Surrogate-model predictions

When a C_i-Ga_C pair in 4H-silicon carbide is calculated with estimated DFT-HSE06, the binding energy (positive means attraction) for EF = Ev + Eg/2 is 1.85 eV.

We ran ML-estimated DFT-HSE06 on a Zr_Si-Al_Si pair in beta-silicon nitride (P63/m, #176) and found that its binding energy (positive means attraction) for Al_Si^{×} + Zr_Si^{×} → (Al_Si-Zr_Si)^{×} is 0.07 eV.

When a Mn_i-Zn_Ge pair in germanium-I is calculated with estimated DFT-HSE06, the binding energy (positive means attraction) for Zn_Ge′′ + Mn_i^{••} → (Zn_Ge-Mn_i)^{×} is 1.46 eV.

When a N_O-La_Zn pair in IGZO (P2/m, #10) (atomically ordered alloy) is calculated with estimated DFT-HSE06, the binding energy (positive means attraction) for La_Zn^{•} + N_O^{••} → (La_Zn-N_O)^{•••} is -0.49 eV.

We ran surrogate DFT-HSE06 on Te on O's site next to interstitial Cr in alpha-SnO (P4/nmm) and found that its binding energy (positive means attraction) for p-type limit, EF = Ev is 0.15 eV.

When a Na_In-Be_In pair in cubic indium phosphide (F-43m, #216) is calculated with ML-predicted DFT-HSE06, the binding energy (positive means attraction) for neutral pair from neutral constituents is 0.63 eV.

We ran surrogate DFT-HSE06 on B on La's site next to interstitial Li in hexagonal La2O3 (P-3m1) and found that its binding energy (positive means attraction) for n-type limit, EF = Ec is 1.31 eV.

When a Cu_i-P_O pair in monoclinic hafnia (P21/c, #14) is calculated with estimated DFT-HSE06, the binding energy (positive means attraction) for P_O′ + Cu_i′ → (P_O-Cu_i)′′ is 0.7 eV.

When a Sn_Al-K_La pair in rhombohedral perovskite LAO is calculated with estimated DFT-HSE06, the binding energy (positive means attraction) for K_La′ + Sn_Al^{•} → (K_La-Sn_Al)^{×} is 0.17 eV.

We ran estimated DFT-HSE06 on an O_i-Mg_Si pair in α-quartz silica and found that its binding energy (positive means attraction) for EF = Ev + Eg/2 is 1.11 eV.

We ran ML-predicted DFT-HSE06 on a Co_i-In_Ga pair in zinc-blende gallium antimonide (F-43m, #216) and found that its binding energy (positive means attraction) for neutral pair from neutral constituents is 0.01 eV.

When a Sc_W-K_W pair in 2H-tungsten diselenide (P63/mmc, #194) is calculated with ML-estimated DFT-HSE06, the binding energy (positive means attraction) for K_W′ + Sc_W′′ → (K_W-Sc_W)′′′ is 0.56 eV.

We ran estimated DFT-HSE06 on a Lu_Hf-La_Hf pair in HZO (Pc, #7) (atomically ordered alloy) and found that its binding energy (positive means attraction) for La_Hf^{•} + Lu_Hf′ → (La_Hf-Lu_Hf)^{×} is 0.71 eV.

When a Li_i-H_i pair in carbon (Fd-3m, #227) is calculated with ML-predicted DFT-HSE06, the binding energy (positive means attraction) for H_i′ + Li_i^{•} → (H_i-Li_i)^{×} is 3.09 eV.

When an Y_Si-Fe_Hf pair in zircon-type hafnium silicate is calculated with estimated DFT-HSE06, the binding energy (positive means attraction) for Fe_Hf′ + Y_Si′ → (Fe_Hf-Y_Si)′′ is 0.17 eV.

When a Cl_i-F_O pair in ceria (cerium dioxide) is calculated with ML-estimated DFT-HSE06, the binding energy (positive means attraction) for F_O^{•} + Cl_i′ → (F_O-Cl_i)^{×} is 0.6 eV.